Properties predicted by machine learning for real and hypothetical materials (not simulated directly).

When monolayer α-In2Se3 (tetrahedral In down) on NbS2 is calculated with ML-r2SCAN+rVV10 with HSE06 band edges (remark: this method failed a lab check), the n-type Schottky barrier height is 1.38 eV.